Estimates, from a fitted model

Each compound, then its ML-estimated modulus of compression [GPa]
Rb2Zn6GeSb6: 35
Mn2H2Sn3Cu4O13: 140
PO3: 23
Co2.76Al0.24O4: 220
Mo0.75B0.25 (Im-3m): 300
Ge3AsSe4H3: 17
Ga2Mn2S7: 41
Fe1.023Sb0.3O0.7: 90